Values estimated by a neural network for possibly hypothetical materials (not first-principles results):

The neutral Vac_Mo defect in Al6MoNb [No. 123] (molybdenum-rich environment) was studied in ML-DFT-r2SCAN, where its formation energy equals 2.24 eV. Within ML-r2SCAN+rVV10, BL NiS (remark: this method failed a lab check) is found to have a work of separation of 0.454 J/m². InAs/In0.125Al0.125Ga0.75Sb on Al0.75Ga0.25Sb(001) was studied in ML-HSE06+SOC (remark: this method failed a lab check), where its electron barrier from the first layer into the second equals 0.92 eV. Within ML-DFT-r2SCAN, a Ho3AsSeS(11-20) slab [No. 156] is found to have an adsorption energy of OOH by r2SCAN of 1.18 eV. Within ML-HSE06+SOC, In0.0625Al0.75Ga0.1875As0.75P0.25/GaAs0.875Sb0.125 on GaAs(110) (remark: this method failed a lab check) is found to have an electron barrier from the first layer into the second of -0.15 eV. non-crystalline 65ZnO-22.7Ga2O3-12.3MgO (mol%) was studied in ML-r2SCAN+rVV10 (remark: a learned potential made the glass), where its Young's modulus equals 97 GPa. Within ML-DFT-r2SCAN, Ir4Ni27Sc8Zr [No. 8] is found to have a formation energy of -0.41 eV/atom. Within ML-r2SCAN+rVV10, a KrF2(112) [I4/mmm]/AgScO2(01-12) [R-3m] stack (remark: this method failed a lab check) is found to have a work of separation of 1.17 J/m². an Au3Al(021) slab [No. 59] was studied in ML-DFT-r2SCAN, where its adsorption energy of Cl by r2SCAN equals -1.26 eV. a Be5Si2N6(001) slab [No. 15] (from the bulk band edges) was studied in ML-DFT-r2SCAN, where its ionization energy equals 6.07 eV. Bi and Te on each other's sites in Bi2TeSe2 [R3m] (charge: 0) was studied in ML-r2SCAN+rVV10, where its energy to exchange two nearby atoms equals 1.52 eV. CoFeTi2Si [No. 12] was studied in ML-DFT-r2SCAN, where its plasma frequency equals 2.17 eV. non-crystalline Ge10S67Te23 was studied in ML-r2SCAN with HSE06's shift (remark: a learned potential made the glass; this method failed a lab check), where its estimated Tauc gap equals 1.28 eV. Within ML-PBEsol+U, Ba2SrNi3O9 [R-3c] is found to have an electronic permittivity of 7.33. Im-3m V(110) on Fm-3m SnTe(110) was studied in ML-r2SCAN+rVV10 with HSE06 band edges (remark: this method failed a lab check), where its electron barrier equals 0.17 eV. C6H12O8·H2O [No. 2] was studied in ML-DFT-r2SCAN, where its shear modulus equals 9.7 GPa.